Surrogate-model predictions

Compound & Functional & Remark & Result \\
\hline
α-MoGe$_2$(001) on monoclinic Ga$_2$O$_3$(100) & ML-predicted r²SCAN+rVV10 & this method failed a lab check: work of separation & ideal work of separation (W$_{sep}$) 1 J m-2 \\
Pnma Ru4Si3(001) on Pmmn Cu3Al(001) & ML-predicted r²SCAN+rVV10 & - & ideal work of separation (W$_{sep}$) 4.1 J m-2 \\
tetragonal V$_5$Si$_3$(110) on bcc Ta(110) & ML-predicted r²SCAN+rVV10 & - & ideal work of separation (W$_{sep}$) 4.8 J m-2 \\
CuAu(101) on CaCO3(10−14) (calcite structure) & ML-predicted r²SCAN+rVV10 & this method failed a lab check: a work of adhesion's change between two substrates & separation work 0.6 J m-2 \\
tetragonal CsN$_3$(110) on rhombohedral CaGa$_2$As$_2$(10$\bar{1}$4) & ML-predicted r²SCAN+rVV10 & - & ideal work of separation (W$_{sep}$) 0.2 J m-2 \\
F-43m ZnSe(110) on P21/m In6S7(100) & ML-predicted r²SCAN+rVV10 & - & ideal work of separation (W$_{sep}$) 0.6 J m-2 \\
Pm-3m BaMoO3(100) on Pnma CsPbBr3(010) & ML-predicted r²SCAN+rVV10 & this method failed a lab check: work of separation & ideal work of separation (W$_{sep}$) 1.2 J m-2 \\
δ-NbN(100) on tetragonal FeNi(001) & ML-predicted r²SCAN+rVV10 & - & ideal work of separation (W$_{sep}$) 2.9 J m-2 \\
rock-salt TbTe(100) on cubic GaN(100) & ML-predicted r²SCAN+rVV10 & this method failed a lab check: work of separation & ideal work of separation (W$_{sep}$) 2.8 J m-2 \\
orthorhombic NiSi(001) on tetragonal RbAlF$_4$(001) & ML-predicted r²SCAN+rVV10 & this method failed a lab check: work of separation & ideal work of separation (W$_{sep}$) 0.2 J m-2 \\
Pm-3m YbHg(110) on Fm-3m ZrO2(111) & ML-predicted r²SCAN+rVV10 & this method failed a lab check: work of separation & ideal work of separation (W$_{sep}$) 1.3 J m-2 \\
bcc Cs(111) on cubic LaNi$_2$(111) & ML-predicted r²SCAN+rVV10 & - & ideal work of separation (W$_{sep}$) 0.6 J m-2 \\
I-4 Ti3Ge(110) on P21/c La2SiO5(100) & ML-predicted r²SCAN+rVV10 & this method failed a lab check: work of separation & ideal work of separation (W$_{sep}$) 1.6 J m-2 \\
tetragonal Ta$_5$Si$_3$(101) on tetragonal Ta$_2$Ni(211) & ML-predicted r²SCAN+rVV10 & - & ideal work of separation (W$_{sep}$) 4.6 J m-2 \\
cubic Si(111) on anti-Ruddlesden–Popper Ca$_4$Bi$_2$O(001) & ML-predicted r²SCAN+rVV10 & - & ideal work of separation (W$_{sep}$) 1.2 J m-2 \\
rhombohedral Bi$_2$GeTe$_4$(0001) on rhombohedral RbSmO$_2$(0001) & ML-predicted r²SCAN+rVV10 & - & ideal work of separation (W$_{sep}$) 0.3 J m-2 \\
tetragonal InBi(102) on tetragonal CuBSe$_2$(110) & ML-predicted r²SCAN+rVV10 & this method failed a lab check: work of separation & ideal work of separation (W$_{sep}$) 0.4 J m-2 \\
P63/mmc TiSe(10-10) on Pm-3m LaPb3(110) & ML-predicted r²SCAN+rVV10 & - & ideal work of separation (W$_{sep}$) 1.1 J m-2 \\
Pnma ZrPtGe(001) on P63/mmc Be(0001) & ML-predicted r²SCAN+rVV10 & - & ideal work of separation (W$_{sep}$) 3.2 J m-2 \\
CsCl-type TbZn(111) on hexagonal Hf$_2$S(0001) & ML-predicted r²SCAN+rVV10 & - & ideal work of separation (W$_{sep}$) 3.1 J m-2 \\
P6/mmm BaAg5(0001) on P-3m1 PtSe2(0001) & ML-predicted r²SCAN+rVV10 & - & ideal work of separation (W$_{sep}$) 1 J m-2 \\
tetragonal Ta$_2$Ni(110) on cubic CoSi(110) & ML-predicted r²SCAN+rVV10 & - & ideal work of separation (W$_{sep}$) 4.9 J m-2 \\
hexagonal Ru(10$\bar{1}$0) on cubic LiBr(100) & ML-predicted r²SCAN+rVV10 & this method failed a lab check: work of separation & ideal work of separation (W$_{sep}$) 0.8 J m-2 \\
Fm-3m Ir(110) on Im-3m Li(110) & ML-predicted r²SCAN+rVV10 & - & ideal work of separation (W$_{sep}$) 3.7 J m-2 \\